Machine-learning estimates, not calculations

Crystal & Theory & Remark & W$_{sep}$ [J m⁻²] \\
\hline
tetragonal Mo$_{3}$B$_{2}$(100)/face-centered cubic Pt(110) & ML-r²SCAN+rVV10 & - & 5.55 \\
Sc(0001) coating on Zr-terminated orthorhombic perovskite-structured CaZrO$_{3}$(010) & ML-r²SCAN+rVV10 & this method failed a lab check: a work of adhesion's change between two substrates & 2.01 \\
cubic Laves phase MgCu$_{2}$(110)/SiO$_{2}$(110) (I-42d) & ML-r²SCAN+rVV10 & this method failed a lab check: work of separation & 1.9 \\
tetragonal FePd(001)/cubic V$_{3}$Ge(100) & ML-r²SCAN+rVV10 & - & 5.38 \\
cubic ScPt$_{3}$(110)/anti-ThCr2Si2-type Gd$_{2}$BiO$_{2}$(001) & ML-r²SCAN+rVV10 & - & 3.77 \\
orthorhombic CaBr$_{2}$(010)/hexagonal BaAgP(10-10) & ML-r²SCAN+rVV10 & - & 0.42 \\
cubic ZrC(100)/tetragonal TiAlN$_{2}$(110) [rock salt (100)] & ML-r²SCAN+rVV10 & - & 1.53 \\
cubic Mo$_{3}$Si(111)/cubic ThO$_{2}$(111) & ML-r²SCAN+rVV10 & this method failed a lab check: work of separation & 2.23 \\
monoclinic Ga$_{4}$GeO$_{8}$(20-1)/orthorhombic BaI$_{2}$(001) & ML-r²SCAN+rVV10 & - & 0.42 \\
Cr(110) coating on HfO$_{2}$(110) (polar orthorhombic hafnia type) & ML-r²SCAN+rVV10 & this method failed a lab check: a work of adhesion's change between two substrates & 2.32 \\
tetragonal BaSe$_{3}$(100)/cubic GaSb(110) & ML-r²SCAN+rVV10 & - & 0.51 \\
trigonal La$_{2}$O$_{3}$(0001)/tetragonal NbO$_{2}$(100) & ML-r²SCAN+rVV10 & - & 1.94 \\
full-Heusler Co$_{2}$MnAl(100)/rhombohedral NaBiO$_{3}$(0001) & ML-r²SCAN+rVV10 & this method failed a lab check: work of separation & 4.32 \\
Sr(001) coating on TaN-terminated TaN(0001) (ε-TaN type) & ML-r²SCAN+rVV10 & this method has passed no lab check, and failed one on pairs that react & 2.48 \\
cubic V$_{3}$Sb(111)/cubic Fe(111) & ML-r²SCAN+rVV10 & - & 5.41 \\
hexagonal Li$_{3}$P(0001)/t-HfO$_{2}$(101) & ML-r²SCAN+rVV10 & - & 0.8 \\
P63/mmc MoTe2(0001) on Ibam SiSe2(010) & ML-r²SCAN+rVV10 & - & 0.22 \\
hexagonal SrPd$_{5}$(10-10)/hexagonal Cd(0001) & ML-r²SCAN+rVV10 & - & 2.8 \\
Y(0001) on PbF2(111) (fluorite structure) & ML-r²SCAN+rVV10 & this method failed a lab check: a work of adhesion's change between two substrates & 2.69 \\
Pm-3n V3Si(110) on I-42d ZnSnAs2(110) & ML-r²SCAN+rVV10 & this method failed a lab check: work of separation & 3.63 \\
tetragonal NdOBr(001)/cubic TiNiSn(110) & ML-r²SCAN+rVV10 & - & 0.46 \\
tetragonal Sn(110)/trigonal SrZn$_{2}$P$_{2}$(0001) & ML-r²SCAN+rVV10 & this method failed a lab check: work of separation & 0.7 \\
cubic YZn(100)/antifluorite K$_{2}$S(110) & ML-r²SCAN+rVV10 & this method failed a lab check: work of separation & 0.86 \\
hexagonal Co(0001)/hexagonal TaSi$_{2}$(10-10) & ML-r²SCAN+rVV10 & - & 4.12 \\
orthorhombic Y$_{3}$TaO$_{7}$(100)/cubic Xe(110) & ML-r²SCAN+rVV10 & - & 0.2 \\
cubic Fe(110)/tetragonal CaMoO$_{4}$(112) & ML-r²SCAN+rVV10 & this method failed a lab check: work of separation & 1.18 \\
P63/mcm Y5Ge3(10-10) on Fm-3m BaF2(110) & ML-r²SCAN+rVV10 & this method failed a lab check: work of separation & 1.12 \\
hexagonal BaAg$_{5}$(10-10)/hexagonal NbSe$_{2}$(0001) & ML-r²SCAN+rVV10 & - & 1.6 \\
Cmcm Pd3S(110) on Im-3m Ta(110) & ML-r²SCAN+rVV10 & - & 4.64 \\
tetragonal Sr$_{2}$TiO$_{4}$(001)/chalcopyrite CuInTe$_{2}$(001) & ML-r²SCAN+rVV10 & - & 0.4 \\
cubic SrTiO$_{3}$(100)/hexagonal CaIn$_{2}$P$_{2}$(10-12) & ML-r²SCAN+rVV10 & - & 0.94 \\
Fe(110) coating on α-MoB-structured WB(110) & ML-r²SCAN+rVV10 & this method has passed no lab check, and failed one on pairs that react & 4.28 \\